Estimates, from a fitted model

# ML-estimated low-frequency dielectric constant; ML-estimated modulus of compression [GPa]; ML-estimated rigidity modulus [GPa]
CsLi6O6Ta is 12.0 79 49.3
AlInN3 is 13.1 170 90
P4mm SrSn2PbO6 is 31.1 160 82
Ba2Mg0.9Zn0.1WO6 is 18.7 140 78
BeP2Si is 10.2 100 72
K5GeSb3 is 11.7 17 8.6
Ba1.8Sr0.2HoNbCe0.018O6.04 is 39.5 140 81
BiLiO6Ti2 is 78 100 56
BiF7Ge is 12.3 31 17.8
P2/c HfTa2NiO8 is 21.8 190 90
I0.3Cl0.7 is 4.54 9 5.1
FeNiO2 is 12.7 160 65
Ce6AlNbCO15 is 17.2 120 51
Rb2Cu3.35Ni0.65O8 (Fd-3m, #227) is 8.6 65 25.7
GeLa2O9Pb2 (C2/m, #12) is 17.8 130 50
La3NdO10Sr4 is 25.3 100 51